A fitted model's guesses for real and hypothetical materials (not simulated directly):

[ML-r²SCAN and HSE06] Ba4NTe3 (space group C2/m, no. 12): ε(0) = 15.1
[ML-r²SCAN] Pb7Mn2Si6O21 (space group R32): ε(0) = 21.3